Estimates, from a fitted model

Using BeSeO4 (I-4)? Its ML-estimated heat of formation is -1.5 eV/at..
Slide 4: PtMgCl₆ at a glance
ML-estimated formation enthalpy: -1.20 eV/atom
In the case of K2C2H2S5, the room-temperature ML-estimated heat of formation is -0.50 eV/atom.
The ML-estimated energy of formation of NbAl1.83Cu0.17 (room temperature) is -0.45 eV/atom.